Estimated by a model fitted to DFT

ferroelectric orthorhombic HfO₂, Al–Ni complex (Al_Hf–Niᵢ); ML-DFT-HSE06 (remark: shallow levels aren't counted); (1-/3-) transition level below the conduction band: 0.45 eV